Task: estimate the ML-HSE06 + spin-orbit coupling result for In0.6875Al0.3125As/InAs on AlSb(110) (remark: this method failed a lab check).
Answer: band offset VBM(first layer) − VBM(second layer) -0.05 eV

Task: estimate the ML-HSE06 + spin-orbit coupling result for the interface of ZnO with InₓAl₁₋ₓN (x = 0.1875) grown on In₀.₁₂₅Ga₀.₈₇₅N(0001) (remark: this method failed a lab check).
Answer: band offset VBM(first layer) − VBM(second layer) 0.35 eV

Task: estimate the ML-HSE06 + spin-orbit coupling result for In0.5625Ga0.4375As/Zn0.625Mg0.375Se0.75Te0.25 on MgS0.5625Se0.4375(001) (remark: this method failed a lab check).
Answer: band offset VBM(first layer) − VBM(second layer) 0.85 eV

Task: estimate the ML-HSE06 + spin-orbit coupling result for the interface of GaAs₁₋ₓPₓ (x = 0.0625) with Al₀.₈₇₅Ga₀.₁₂₅As₀.₈₁₂₅P₀.₁₈₇₅ grown on GaSb(001) (remark: this method failed a lab check).
Answer: band offset VBM(first layer) − VBM(second layer) 0.48 eV

Task: estimate the ML-HSE06 + spin-orbit coupling result for the interface of ZnₓCd₁₋ₓSe (x = 0.25) with GaAs₁₋ₓSbₓ (x = 0.375) grown on GaSb(001) (remark: this method failed a lab check).
Answer: band offset VBM(first layer) − VBM(second layer) -1.21 eV

Task: estimate the ML-HSE06 + spin-orbit coupling result for the interface of In₀.₁₈₇₅Ga₀.₈₁₂₅As₀.₁₈₇₅Sb₀.₈₁₂₅ with InₓAl₁₋ₓAs (x = 0.25) grown on AlP₀.₁₂₅Sb₀.₈₇₅(001) (remark: this method failed a lab check).
Answer: band offset VBM(first layer) − VBM(second layer) 0.74 eV

Task: estimate the ML-HSE06 + spin-orbit coupling result for the interface of GaAs₁₋ₓSbₓ (x = 0.6875) with GaSb grown on InP(001) (remark: this method failed a lab check).
Answer: band offset VBM(first layer) − VBM(second layer) -0.27 eV

Q: What does ML-HSE06 + spin-orbit coupling give for the interface of AlₓGa₁₋ₓN (x = 0.375) with In₀.₁₂₅Al₀.₃₇₅Ga₀.₅N grown on GaN(101̄0) (remark: this method failed a lab check)?
A: The band offset VBM(first layer) − VBM(second layer) is -0.11 eV.

Q: What does ML-HSE06 + spin-orbit coupling give for the interface of In₀.₇₅Al₀.₀₆₂₅Ga₀.₁₈₇₅P with In₀.₅Al₀.₁₈₇₅Ga₀.₃₁₂₅P grown on InP(001) (remark: this method failed a lab check)?
A: The band offset VBM(first layer) − VBM(second layer) is -0.03 eV.

Q: What does ML-HSE06 + spin-orbit coupling give for InAs0.25P0.75/AlAs0.3125P0.1875Sb0.5 on InP(110) (remark: this method failed a lab check)?
A: The band offset VBM(first layer) − VBM(second layer) is -0.20 eV.

Q: What does ML-HSE06 + spin-orbit coupling give for the interface of AlAs with In₀.₆₂₅Al₀.₃₇₅As₀.₁₈₇₅P₀.₈₁₂₅ grown on InP(110) (remark: this method failed a lab check)?
A: The band offset VBM(first layer) − VBM(second layer) is 0.07 eV.

Q: What does ML-HSE06 + spin-orbit coupling give for the interface of In₀.₆₂₅Ga₀.₃₇₅As₀.₆₂₅Sb₀.₃₇₅ with InAs grown on GaSb(001) (remark: this method failed a lab check)?
A: The band offset VBM(first layer) − VBM(second layer) is 0.31 eV.

Q: What does ML-HSE06 + spin-orbit coupling give for the interface of Si₁₋ₓSnₓ (x = 0.09375) with Si₁₋ₓGeₓ (x = 0.75) grown on Si₀.₅Ge₀.₅(001) (remark: this method failed a lab check)?
A: The band offset VBM(first layer) − VBM(second layer) is -0.39 eV.

Task: estimate the ML-HSE06 + spin-orbit coupling result for the interface of In₀.₄₃₇₅Al₀.₅₆₂₅As₀.₇₅Sb₀.₂₅ with AlP grown on Al₀.₅Ga₀.₅Sb(001) (remark: this method failed a lab check).
Answer: band offset VBM(first layer) − VBM(second layer) 0.38 eV

Task: estimate the ML-HSE06 + spin-orbit coupling result for the interface of AlₓGa₁₋ₓAs (x = 0.4375) with MgS grown on GaAs(001) (remark: this method failed a lab check).
Answer: band offset VBM(first layer) − VBM(second layer) 2.41 eV

Task: estimate the ML-HSE06 + spin-orbit coupling result for the interface of GaAs₁₋ₓPₓ (x = 0.75) with GaSb grown on GaAs(001) (remark: this method failed a lab check).
Answer: band offset VBM(first layer) − VBM(second layer) -1.29 eV

Task: estimate the ML-HSE06 + spin-orbit coupling result for the interface of In₀.₁₈₇₅Ga₀.₈₁₂₅As₀.₅P₀.₅ with GaP grown on GaAs(001) (remark: this method failed a lab check).
Answer: band offset VBM(first layer) − VBM(second layer) 0.09 eV

Task: estimate the ML-HSE06 + spin-orbit coupling result for the interface of Si₁₋ₓGeₓ (x = 0.0625) with Si grown on Si₀.₅Ge₀.₅(001) (remark: this method failed a lab check).
Answer: band offset VBM(first layer) − VBM(second layer) 0.03 eV

Task: estimate the ML-HSE06 + spin-orbit coupling result for the interface of InₓGa₁₋ₓP (x = 0.3125) with Zn₀.₀₆₂₅Mg₀.₉₃₇₅S₀.₈₁₂₅Se₀.₁₈₇₅ grown on GaAs(001) (remark: this method failed a lab check).
Answer: band offset VBM(first layer) − VBM(second layer) 1.80 eV

Task: estimate the ML-HSE06 + spin-orbit coupling result for the interface of AlAs₁₋ₓPₓ (x = 0.875) with CdS grown on InP(001) (remark: this method failed a lab check).
Answer: band offset VBM(first layer) − VBM(second layer) 0.88 eV

Q: What does ML-HSE06 + spin-orbit coupling give for the interface of In₀.₂₅Ga₀.₇₅As₀.₄₃₇₅P₀.₅₆₂₅ with MgSe₁₋ₓTeₓ (x = 0.25) grown on InP(001) (remark: this method failed a lab check)?
A: The band offset VBM(first layer) − VBM(second layer) is 1.02 eV.

Task: estimate the ML-HSE06 + spin-orbit coupling result for the interface of GaSb with HgₓCd₁₋ₓSe (x = 0.1875) grown on InAs(110) (remark: this method failed a lab check).
Answer: band offset VBM(first layer) − VBM(second layer) 1.28 eV

Task: estimate the ML-HSE06 + spin-orbit coupling result for the interface of In₀.₅Ga₀.₅As₀.₉₃₇₅P₀.₀₆₂₅ with InₓAl₁₋ₓP (x = 0.8125) grown on Zn₀.₆₂₅Cd₀.₃₇₅Se(001) (remark: this method failed a lab check).
Answer: band offset VBM(first layer) − VBM(second layer) 0.56 eV

Task: estimate the ML-HSE06 + spin-orbit coupling result for the interface of InₓGa₁₋ₓSb (x = 0.3125) with In₀.₁₂₅Al₀.₁₈₇₅Ga₀.₆₈₇₅Sb grown on GaAs₀.₅₆₂₅Sb₀.₄₃₇₅(001) (remark: this method failed a lab check).
Answer: band offset VBM(first layer) − VBM(second layer) 0.15 eV

Q: What does ML-HSE06 + spin-orbit coupling give for the interface of InₓAl₁₋ₓP (x = 0.9375) with In₀.₈₁₂₅Ga₀.₁₈₇₅As₀.₂₅P₀.₇₅ grown on GaSb(001) (remark: this method failed a lab check)?
A: The band offset VBM(first layer) − VBM(second layer) is -0.16 eV.

Task: estimate the ML-HSE06 + spin-orbit coupling result for the interface of InAs₁₋ₓPₓ (x = 0.25) with InAs₁₋ₓPₓ (x = 0.75) grown on In₀.₇₅Al₀.₂₅As(001) (remark: this method failed a lab check).
Answer: band offset VBM(first layer) − VBM(second layer) 0.23 eV

Q: What does ML-HSE06 + spin-orbit coupling give for the interface of MgS₁₋ₓSeₓ (x = 0.4375) with AlAs₁₋ₓPₓ (x = 0.1875) grown on GaAs(110) (remark: this method failed a lab check)?
A: The band offset VBM(first layer) − VBM(second layer) is -1.73 eV.

Task: estimate the ML-HSE06 + spin-orbit coupling result for the interface of InP with Si₁₋ₓGeₓ (x = 0.96875) grown on GaAs(001) (remark: this method failed a lab check).
Answer: band offset VBM(first layer) − VBM(second layer) -0.80 eV

Task: estimate the ML-HSE06 + spin-orbit coupling result for the interface of GaAs₁₋ₓPₓ (x = 0.625) with In₀.₃₇₅Al₀.₆₂₅As₀.₆₈₇₅P₀.₃₁₂₅ grown on GaP(110) (remark: this method failed a lab check).
Answer: band offset VBM(first layer) − VBM(second layer) -0.11 eV

Q: What does ML-HSE06 + spin-orbit coupling give for the interface of CdₓMg₁₋ₓS (x = 0.0625) with Si₁₋ₓGeₓ (x = 0.96875) grown on InP(001) (remark: this method failed a lab check)?
A: The band offset VBM(first layer) − VBM(second layer) is -2.37 eV.

Q: What does ML-HSE06 + spin-orbit coupling give for Al0.25Ga0.75As0.375P0.625/GaAs0.9375P0.0625 on GaAs(001) (remark: this method failed a lab check)?
A: The band offset VBM(first layer) − VBM(second layer) is -0.30 eV.

Task: estimate the ML-HSE06 + spin-orbit coupling result for the interface of In₀.₂₅Al₀.₅₆₂₅Ga₀.₁₈₇₅As₀.₀₆₂₅P₀.₉₃₇₅ with AlAs₁₋ₓPₓ (x = 0.4375) grown on In₀.₁₈₇₅Al₀.₈₁₂₅As(001) (remark: this method failed a lab check).
Answer: band offset VBM(first layer) − VBM(second layer) 0.01 eV